Machine-learning estimates, not calculations

palladium monogermanide (011) on a potassium bromate (11-20) substrate was studied in estimated r2SCAN+rVV10 (remark: this method failed a lab check: work of separation), where its work of separation equals 1.13 J/m². Within estimated r2SCAN+rVV10, Co2FeSi(110) on a copper indium diselenide (110) substrate (remark: this method failed a lab check: work of separation) is found to have a work of separation of 1.97 J/m². B-terminated ditantalum boride (001) covered by rhodium(001) was studied in estimated r2SCAN+rVV10 (remark: this method has passed no lab check, and failed one on pairs that react), where its work of separation equals 5.63 J/m². Within estimated r2SCAN+rVV10, neodymium monosulfide (100) on a TaMoN(001) substrate is found to have a work of separation of 1.25 J/m². Within estimated r2SCAN+rVV10, titanium aluminum carbide 312 (0001) on a niobium arsenide (103) substrate is found to have a work of separation of 3.67 J/m². Within estimated r2SCAN+rVV10, CuAl(10-1) on a tantalum(111) substrate is found to have a work of separation of 4.32 J/m². Imm2 Cu2SnTe3(010) on Fd-3m MgCu2(111) was studied in estimated r2SCAN+rVV10, where its work of separation equals 1.41 J/m². Within estimated r2SCAN+rVV10, Pt2Ge(10-11) on an Ag2BaGeS4(001) substrate (remark: this method failed a lab check: work of separation) is found to have a work of separation of 1.14 J/m².